Q: What does ML-HSE06 with spin–orbit coupling give for a Zn0.25Mg0.75S0.75Se0.25/Cd0.1875Zn0.8125Se heterostructure on a (001) InP substrate (remark: this method failed a lab check)?
A: The conduction band offset Ec(second layer) − Ec(first layer) is -0.64 eV.

Q: What does ML-r2SCAN+rVV10 give for Cs3BAs2(111) in C2/c, monoclinic?
A: The surface energy per unit area is 0.26 J/m².